Estimated by a model fitted to DFT

According to ML-HSE06, Ta on Si's site next to interstitial H in Si2N2O (space group Cmc21) has a defect-pair binding energy for Ta_Si(+1) + H_i(-1) → Ta_Si–H_i(0) of 2.41 eV.
At the ML-HSE06 level, substitutional Zn on the Si site directly beside the V_O defect in zircon (ZrSiO4) shows a defect-pair binding energy for Zn_Si(-2) + v_O(+2) → Zn_Si–v_O(0) of 2.84 eV.
At the ML-predicted HSE06 level, Al on B's site next to Mn on B's site in cubic BN shows a binding energy (Fermi level at the conduction band's bottom) of 0.03 eV.
According to estimated HSE06, Mg at a site normally held by Si with substitutional B on the Si site as its nearest neighbour in HfSiO4 (space group I41/amd) has a binding energy (positive if they attract) (B_Si(0) + Mg_Si(+1) → B_Si–Mg_Si(+1)) of 1.28 eV.
At the ML-HSE06 level, the Br_N-Li_i pair in wurtzite GaN (space group P63mc) shows a binding energy (positive if they attract) (between neutral defects) of 0.23 eV.
At the ML-estimated HSE06 level, a V_Hf vacancy beside the Hf vacancy in monoclinic HfO2 shows a binding energy of the neutral pair of 1.13 eV.
According to surrogate HSE06, the first-neighbour pair formed by the C-on-O substitution and Li occupying one Al site in α-Al2O3 has a binding energy at E_F = the conduction band's bottom of -1.49 eV.
According to ML-predicted HSE06, the Ca_Si-V_Si complex in zinc-blende SiC has a neutral-state association energy of 1.87 eV.